ML-r2SCAN+rVV10 predicts that a (011) slab of Rb2O3 (rubidium sesquioxide) in Pnma has a valence band maximum below the vacuum level of 2.5 eV.
ML-r2SCAN meta-GGA gives a (021) slab of calcium aluminum oxide Ca2Al6O11 in Pnnm a valence band maximum below the vacuum level of 5.7 eV.